-- ML-estimated shear wave velocity of MnSi2 is 4.09 km/s